Surrogate-model predictions

{"formula": "FeNi(100) on a HfSe3(10-1) substrate", "xc": "ML-estimated r2SCAN+rVV10", "remark": "this method failed a lab check: work of separation", "work of separation (WoS) [J/m2]": 2.5}
{"formula": "MnPd(110) on a Ta3N5(001) substrate", "xc": "ML-estimated r2SCAN+rVV10", "remark": "this method failed a lab check: work of separation", "work of separation (WoS) [J/m2]": 2.2}
{"formula": "TaRu(101) on a Mg2Ge(110) substrate", "xc": "ML-estimated r2SCAN+rVV10", "remark": "this method failed a lab check: work of separation", "work of separation (WoS) [J/m2]": 3}
{"formula": "Re(0001)/Nb2C(01−11) (anti-CdI2 type) stack", "xc": "ML-estimated r2SCAN+rVV10", "remark": "this method has passed no lab check, and failed one on pairs that react", "interfacial cleavage energy [J/m2]": 4.5}